Calculated results with some random noise added

Formula  Symmetry  System  Functional  Remark  Result
corundum (Al2O3)  -  La_Al-v_O  approximate HSE06  a lower state of La_Al–v_O(+3) may be missing  (3+/2+) CTL above the VBM -0.29 eV
monoclinic HfO2  P2_1/c  Sn_Hf-O_i  approximate HSE06  the host may rearrange around Sn_Hf–O_i(-4)  (2−/4−) CTL above the VBM 4.57 eV
cubic Sc2O3  Ia-3  vacancy of O next to a vacancy of Sc  approximate HSE06  the host may rearrange around v_O–v_Sc(+2)  (2+/−) CTL above the VBM 1.26 eV
β-Ga2O3  C2/m  Ge_Ga-Mg_Ga  approximate HSE06  -  (+/0) CTL above the VBM 0.73 eV
InP  -  O_P-Sn_In  approximate HSE06  -  (2+/0) CTL above the VBM 0.51 eV
4H-SiC  P63mc  B on Si's site next to vanadium (V, which isn't a vacancy) on Si's site  approximate HSE06  -  (0/−) CTL above the VBM 1.21 eV
sinoite (Si2N2O)  -  v_O-v_O  approximate HSE06  -  (0/−) CTL above the VBM 5.33 eV
monoclinic ZrO2  P2_1/c  Hf_Zr-Sc_Zr  approximate HSE06  -  (2+/0) CTL above the VBM 0.68 eV
2H-WSe2  -  point defect Cl_Se  approximate HSE06  at or just beyond a band edge in HSE06  (0/−) CTL above the VBM 1.87 eV
β-Si3N4  -  C_Si-v_Si  approximate HSE06  the host may rearrange around C_Si–v_Si(-2); C_Si–v_Si(-4) may not be converged; C_Si–v_Si can rearrange into a lower defect  (2−/4−) CTL above the VBM 3.12 eV
alpha-quartz SiO2  P3_221  H_i-O_i  approximate HSE06  H_i–O_i(-3) may not be converged; at or just beyond a band edge in HSE06  (−/3−) CTL above the VBM 7.92 eV
bixbyite In2O3  Ia-3  N on O's site next to interstitial F  approximate HSE06  N_O–F_i(+4) can rearrange into a lower defect; N_O–F_i(+4) may not be converged; N_O–F_i(+3) can rearrange into a lower defect; N_O–F_i(+3) is lower with its parts further apart; N_O–F_i can rearrange into a lower defect  (4+/3+) CTL above the VBM 1.18 eV